Estimates, from a fitted model

For each compound: ML-estimated volume modulus [GPa]; ML-estimated total thermal conductivity [W/(cm K)]; ML-estimated point of fusion [kelvin]; ML-estimated linear thermal expansion coefficient [10⁻⁶/K]
potassium yttrium molybdenum oxide (KYMo2O8): 61 0.0306 1405 14.3
ErMn6Si6: 160 0.069 1679 10.4
Dy2Co2O5 (Pna21): 150 0.0246 1945 9.7
osmium carbide (OsC2): 380 0.73 2260 3.6
zinc iron selenide (Zn0.8Fe0.2Se) (F-43m, no. 216): 60 0.0390 1493 8.5
cadmium molybdenum selenide (CdMoSe4): 28 0.0149 1015 12.6
CoHg4 intermetallic: 54 0.148 588 22.7
cadmium tin antimonide (CdSnSb2): 48 0.0341 679 5.8